Neural-network predictions for materials that may not exist (not first-principles results):

ML-HSE06 + SOC predicts that the junction between SiSn (Sn fraction 0.09375) and SiSn (Sn fraction 0.125) on Si₀.₅Ge₀.₅(110) (remark: this method failed a lab check) has a conduction band discontinuity ΔE_c (positive if higher in Si₀.₈₇₅Sn₀.₁₂₅) of -0.03 eV.
ML-DFT (r2SCAN) predicts that In₂LaS₄(023) (Cmcm, No. 63) has a γ_surf of 0.30 J/m².
ML-r2SCAN with HSE06's shift predicts that amorphous Ga17Te52As31 (remark: a learned potential made the glass; this method failed a lab check) has a predicted optical band gap (Tauc) of 0.74 eV.
ML-hybrid DFT (HSE06) predicts that P vacancy in OPTe (R3m) (remark: further charges may be stable) has a (+/0) thermodynamic transition level above the valence band edge of 0.24 eV.
ML-DFT (r2SCAN) gives SiGe₂Pb₁₈O₂₄ (P-1, No. 2) a CBM effective mass of 0.65 m_0.
ML-DFT (r2SCAN) gives a dilute solid solution of cobalt in Sc (scandium) (Im-3m, No. 229) an impurity solution energy relative to its pure element of 0.28 eV.
an ML model of a dielectric-dependent hybrid + SOC predicts that the junction between β-(Al₀.₇₅In₀.₂₅)₂O₃ and β-(Al₀.₂₅Ga₀.₇₅)₂O₃ on β-Ga₂O₃(010) (remark: this method failed a lab check) has a conduction band discontinuity ΔE_c (positive if higher in β-Al₀.₅Ga₁.₅O₃) of -0.32 eV.
ML-hybrid DFT (HSE06) predicts that V₈RaO₂₁ (P-1, No. 2) has a predicted electronic band gap of 2.65 eV.
an ML model of the study of a defect (r2SCAN, against HSE06's band edges) gives an interstitial K atom (Kᵢ) in GaMgON (Pca2₁, No. 29) (remark: further charges may be stable) a ΔE_f of the defect at midgap under optimal growth conditions for its formation of 4.89 eV.
an ML model of the study of a defect (r2SCAN, against HSE06's band edges) predicts that an interstitial Pd atom (Pdᵢ) in polar orthorhombic zirconium dioxide (remark: further charges may be stable) has a ΔE_f of the defect at midgap under optimal growth conditions for its formation of 4.53 eV.
ML-r2SCAN with HSE06 band edges predicts that a Sb-on-Ge substitution (Sb_Ge) in CuY₃GeS₇ (P6₃, No. 173) (in the growth limit that most favours this defect) (remark: further charges may be stable) has a formation energy for E_F in the middle of the band gap of 1.31 eV.
ML-r2SCAN with hybrid band edges predicts that amorphous Sc0.7Ba0.3O0.98N0.25 on 4H-SiC (remark: a learned potential made the glass; this method failed a lab check) has an electron barrier height of 0.28 eV.
ML-DFT (r2SCAN) predicts that a crystalline Re₃Fe gate electrode on a-HfSiO₄, with 7 interfacial O atoms per nm² (remark: a learned potential made the glass; this method failed a lab check) has an effective metal work function of 5.39 eV.
ML-r2SCAN+rVV10 predicts that AlZnGdGe₂ (P3m1, No. 156) has a predicted electronic band gap of 0.00 eV.
ML-hybrid DFT (HSE06) gives Sc₇Al₃V₂Ge₄W₄C₃ (P3m1, No. 156) a predicted electronic band gap of 0.00 eV.
ML-DFT (r2SCAN) gives the (010) surface of MnRhPt (Pmm2) a work function Φ of 4.90 eV.
ML-r2SCAN+rVV10 gives Sb₂WO₇ (C2, No. 5) a predicted electronic band gap of 2.04 eV.
ML-r2SCAN+rVV10 predicts that VTaBaO₆ (Pmc2₁, No. 26) has a CBM effective mass of 2.06 m_0.
ML-DFT (r2SCAN) predicts that a neutral N monovacancy (V_N) in WTi₄C₄N (R-3m, No. 166) (N-rich regime) has a ΔE_f of 2.21 eV.
ML-DFT (r2SCAN) predicts that AgPt₆Sb (Fm-3m, No. 225) has an E_form of -0.11 eV per atom.
ML-r2SCAN+rVV10 predicts that the TaSe₂–ML WSi₂N₄ interface has a work per unit area to rigidly separate the interface of 0.31 J/m².
an ML model of the study of a defect (r2SCAN, against HSE06's band edges, with one trapped carrier's self-interaction removed) predicts that an interstitial Cu atom (Cuᵢ) in GdAsO₄ (gadolinium orthoarsenate) (I4₁/amd, No. 141) (remark: further charges may be stable) has a ΔE_f of the defect at midgap under optimal growth conditions for its formation of 2.02 eV.
ML-r2SCAN with HSE06's shift predicts that amorphous Hf43Al43Si10La4 oxide (remark: a learned potential made the glass; this method failed a lab check) has a predicted optical band gap (Tauc) of 5.86 eV.
ML-DFT (r2SCAN) gives the Au host with I solute at T = 400 K a free energy of solute segregation to grain boundaries of -0.77 eV.